| compound | space group | theory | long-wavelength index of refraction |
|---|---|---|---|
| orthorhombic (H3O)CdCl3 | Pnma | ML-r2SCAN+rVV10 shifted to the HSE06 gap | 1.73 |
| MgHfTeO6 | P42nm | ML-r2SCAN shifted to the HSE06 gap | 1.91 |
| AcNpO5 | Immm | ML-r2SCAN shifted to the HSE06 gap+SOC | 2.01 |
| rhombohedral Rb2RhSe3O12 | R-3m | ML-r2SCAN shifted to the HSE06 gap | 2.06 |
| orthorhombic Ba2AlSbS5 | Pnma | ML-r2SCAN shifted to the HSE06 gap+SOC | 2.34 |
| triclinic CoMg2Sn3(AsO4)6 | P1 | ML-r2SCAN+U shifted to the HSE06 gap | 1.75 |
| tetragonal Mg3PN | P4/mbm | ML-r2SCAN shifted to the HSE06 gap | 2.75 |
| C8H18Ga2 | P21/c | ML-r2SCAN+rVV10 shifted to the HSE06 gap | 1.67 |
| orthorhombic CsRbAuI | Pmmn | ML-r2SCAN+rVV10 shifted to the HSE06 gap | 2.01 |
| trigonal RbCoRhCl6 | P312 | ML-r2SCAN shifted to the HSE06 gap+SOC | 1.85 |
| monoclinic (H3O)ClO4 | P21/c | ML-r2SCAN+rVV10 shifted to the HSE06 gap | 1.539 |
| Al5Ag2S3O12F11 | P63/m | ML-r2SCAN shifted to the HSE06 gap | 1.532 |
| monoclinic Rb2Li3Br5 | C2/m | ML-r2SCAN+rVV10 shifted to the HSE06 gap | 1.69 |
| tetragonal Ag2MnF4 | I4/mmm | ML-r2SCAN+U shifted to the HSE06 gap | 1.66 |
| monoclinic MnTl2Te2N2O4 | P21/c | ML-r2SCAN shifted to the HSE06 gap | 2.37 |
| monoclinic Cs2PuO2F4 | C2/m | ML-r2SCAN shifted to the HSE06 gap | 1.62 |
| triclinic LiNa(O2)3 | P-1 | ML-r2SCAN shifted to the HSE06 gap | 1.92 |
| Rb2PbO2 | P21/c | ML-r2SCAN+rVV10 shifted to the HSE06 gap | 1.95 |
| rhombohedral LiMg4RhF12 | R-3 | ML-r2SCAN shifted to the HSE06 gap | 1.470 |
| monoclinic Cs2LiMn(CN)6 | P21/c | ML-r2SCAN shifted to the HSE06 gap | 1.64 |
| trigonal SnGe2Br6 | P-3m1 | ML-r2SCAN+rVV10 shifted to the HSE06 gap | 2.39 |
| TlAu3O6 | C2/m | ML-r2SCAN+rVV10 shifted to the HSE06 gap | 2.55 |
| NaLiH3IO6 | P-1 | ML-r2SCAN shifted to the HSE06 gap | 1.67 |
| In3SbTe3 | Cm | ML-r2SCAN+rVV10 shifted to the HSE06 gap | 3.32 |
| Na12SrFe2Bi2S12 | Cm | ML-r2SCAN shifted to the HSE06 gap | 2.12 |
| triclinic SrSe2O6 | P1 | ML-r2SCAN shifted to the HSE06 gap | 1.76 |
| tetragonal Cu2InGaTe4 | I-42m | ML-r2SCAN+rVV10 shifted to the HSE06 gap | 3.26 |
| rhombohedral Sr2LaSbO6 | R3 | ML-r2SCAN shifted to the HSE06 gap | 1.88 |
| trigonal Na2TlTaSe4 | P3m1 | ML-r2SCAN+rVV10 shifted to the HSE06 gap | 2.51 |
| triclinic RhGeF6 | P-1 | ML-r2SCAN shifted to the HSE06 gap | 1.61 |
| tetragonal CrSiVO6 | P42nm | ML-r2SCAN+U shifted to the HSE06 gap | 2.61 |
| C16H30Ga2N2O2 | P-1 | ML-r2SCAN+rVV10 shifted to the HSE06 gap | 1.68 |